ML estimates for known or invented materials (not calculations):

[ML-r2SCANh] Ca₄MoO₁₆Te₂W in I4̄: predicted band gap = 4.43 eV